Crystal	Symmetry	Method	Remark	Result
BAlSiOx glass (B:Al:Si = 49:30:21)	-	ML-r2SCAN+rVV10	a learned potential made the glass	cation coordination number (mean) 3.59
As₂Se₃O₁₂	Cc, No. 9	ML-r2SCAN meta-GGA	-	conduction-band density-of-states effective mass 1.34 m_e
Ba2(SeO4)F2	C2/c	ML-r2SCAN meta-GGA	-	predicted V(∂E_g^dir/∂V) -2.20 eV
Ru₄NiCoIn₁₂Ba	P6̄m2, No. 187	ML-r2SCAN meta-GGA	-	interband imaginary permittivity ε″ at 1.25 eV 26.8